Approximate values from a learned model for real and hypothetical materials (not first-principles results):

## molybdenum (Mo) (Im-3m, #229), dilute-limit Si incorporation
ML-r²SCAN results
ΔH_sol (elemental solute reference): -0.54 eV

## CaLuGe4N7 (P63mc)
ML-r²SCAN results
mh*: 2.11 mₑ

## amorphous Fe36Se24Te40
ML-r2SCAN+rVV10 results
remark: a learned potential made the glass
formation energy per atom (E_form): -0.12 eV atom⁻¹

## β-Al0.75In0.5Ga0.75O3/β-Al0.75Ga1.25O3 on β-Al0.25Ga1.75O3(010)
an ML model of a dielectric-dependent hybrid+SOC results
remark: this method failed a lab check
band offset CBM(β-Al0.75Ga1.25O3) − CBM(β-Al0.75In0.5Ga0.75O3): 0.87 eV

## amorphous Ti58Ge42 oxide
ML-r2SCAN+rVV10 results
remark: a learned potential made the glass
formation energy per atom (E_form): -2.62 eV atom⁻¹

## intermetallic TaFe3Ru4 (P-6m2, #187)
ML-r²SCAN results
estimated band gap: 0.00 eV

## gallium aluminum nitride Ga3AlN4 (Pm, #6), substitutional Mn on the Al site (Mn(Al))
an ML model of the study of a defect (r2SCAN, against HSE06's band edges, with one trapped carrier's self-interaction removed) results
remark: further charges may be stable
formation energy of the defect with the Fermi level at mid-gap, under growth conditions that favour it: 1.35 eV

## amorphous Al40Si34P26 oxide
ML-r²SCAN results
remark: a learned potential made the glass
dielectric constant κ (static): 4.71

## intermetallic Ta3W2Mo4 (P-3m1, #164), (0001)-oriented surface
ML-r²SCAN results
work function Φ: 3.89 eV

## Ba2Cu6P3 (P-62m), (21-30) surface
ML-r²SCAN results
work function Φ: 3.13 eV

## KNbO3/Ba0.5Sr0.5Sn0.75Ge0.25O3 grown on BaTiO3(001)
an ML model of a dielectric-dependent hybrid+SOC results
remark: this method failed a lab check
band offset VBM(KNbO3) − VBM(Ba0.5Sr0.5Sn0.75Ge0.25O3): 0.35 eV

## thallium(I) arsenate (Tl3AsO4) (P63, #173)
ML-r²SCAN results
remark: without LO-TO splitting
ω_max(Γ): 792 cm-1

## CsInSi3P4 (P3m1)
ML-vdW-DF-cx results
heat of formation: -0.27 eV atom⁻¹

## yttrium gallium garnet (Y3Ga5O12)
ML-HSE06+D3 results
estimated band gap: 5.44 eV

## intermetallic Nb8Os (I4/mmm, #139), (112)-oriented surface
ML-r²SCAN results
surface energy σ: 2.63 J/m²

## monolayer PtTe2 on Y(0001)
ML-r2SCAN+rVV10 with HSE06 band edges results
remark: this method failed a lab check
φBn: 0.98 eV

## Sn(100)/Ni2Si(101)
ML-r2SCAN+rVV10 results
remark: this method failed a lab check
W_sep: 2.17 J/m²

## KTa0.75Sb0.25O3/LaInO3 on LaScO3(001)
an ML model of a dielectric-dependent hybrid+SOC results
remark: this method failed a lab check
band offset VBM(KTa0.75Sb0.25O3) − VBM(LaInO3): -0.34 eV

## bilayer MgTe
ML-r2SCAN+rVV10 results
remark: this method failed a lab check
work of separation W_sep: 0.231 J/m²

## intermetallic Sc4Au5 (I4/mmm, #139)
ML-r²SCAN results
shear modulus: 41.3 GPa

## In0.8125Ga0.1875As/In0.625Al0.125Ga0.25As on InAs(001)
ML-HSE06+SOC results
remark: this method failed a lab check
band offset CBM(In0.625Al0.125Ga0.25As) − CBM(In0.8125Ga0.1875As): 0.17 eV

## melt-quenched amorphous (SiO2)0.675(Y2O3)0.179(Al2O3)0.146
ML-r²SCAN results
remark: a learned potential made the glass
estimated electronic band gap taking tail states into account: 4.65 eV

## a-Nb80Fe20 (at.%, 2.248 g/cm3)
ML-r²SCAN results
remark: a learned potential made the glass
dielectric constant κ (static): 17.6

## intermetallic LaZn3Ga3 (P21/m, #11)
ML-r²SCAN results
shear modulus: 38.8 GPa